crystal & symmetry & functional & density [g/cm³] \\
\hline
FeNb6O12 & P3, No. 143 & ML-DFT (r2SCAN) & 5.76 \\